Surrogate-model predictions

At the surrogate r2SCAN+rVV10 level, Ir(111) deposited on ZnWO4(010) (wolframite type) (remark: this method failed a lab check: a work of adhesion's change between two substrates) shows a work of separation (WoS) of 1.03 J/m^2.
According to surrogate r2SCAN+rVV10, a hexagonal NbN(10-11)/MoP(0001) stack has a work of interfacial separation of 4.89 J/m^2.
According to surrogate r2SCAN+rVV10, Re(0001) deposited on WSi2(110) (molybdenum disilicide type) (remark: this method has passed no lab check, and failed one on pairs that react) has a work of separation (WoS) of 4.78 J/m^2.
At the surrogate r2SCAN+rVV10 level, a Cu2CdSiTe4(103)/LiI(110) stack shows a work of interfacial separation of 0.26 J/m^2.
According to surrogate r2SCAN+rVV10, an α-W(100)/Pd3S(111) stack has a work of interfacial separation of 5.05 J/m^2.
According to surrogate r2SCAN+rVV10, a TiB2(10-12)/LiF(100) stack (remark: this method failed a lab check: work of separation) has a work of interfacial separation of 0.97 J/m^2.
According to surrogate r2SCAN+rVV10, a HfTe3(001)/WTe2(001) stack has a work of interfacial separation of 0.3 J/m^2.
According to surrogate r2SCAN+rVV10, a HfTe5(010)/La3TaO7(110) stack (remark: this method failed a lab check: work of separation) has a work of interfacial separation of 0.39 J/m^2.